Estimates for ideal, clean interfaces

cubic YbHg (100) with an orthorhombic SrSn (001) overlayer was studied in surrogate r2SCAN+rVV10, where its separation work equals 1.44 J/m^2.
Within surrogate r2SCAN+rVV10, cubic SrS (100) with a trigonal MgAl₂C₂ (0001) overlayer is found to have a separation work of 0.63 J/m^2.
Within surrogate r2SCAN+rVV10, CrB-type TaB (010) with a rutile IrO₂ (100) overlayer is found to have a separation work of 5.79 J/m^2.
Within surrogate r2SCAN+rVV10, Pnnm CrB4(101) on Pm-3m Cu3Au(100) is found to have a separation work of 3.79 J/m^2.
Within surrogate r2SCAN+rVV10, hexagonal YCu₅ (0001) with a cubic SrPd₂ (111) overlayer is found to have a separation work of 2.26 J/m^2.
Pm-3m LuMg(111) on R-3m MgB9N(0001) was studied in surrogate r2SCAN+rVV10 (remark: this method failed a lab check: work of separation), where its separation work equals 3.2 J/m^2.
δ-ZnCl₂ (010) with a cubic PbSe (110) overlayer was studied in surrogate r2SCAN+rVV10, where its separation work equals 0.56 J/m^2.
Within surrogate r2SCAN+rVV10, R-3m Bi(0001) on P6422 TaSi2(10-10) is found to have a separation work of 1.13 J/m^2.